compound  theory  remark  separation energy per unit area [J/m^2]
double-layer NaPH2O2  ML-r2SCAN+rVV10  this method failed a lab check  0.175
double-layer CrTaS4  ML-r2SCAN+rVV10  this method failed a lab check  0.322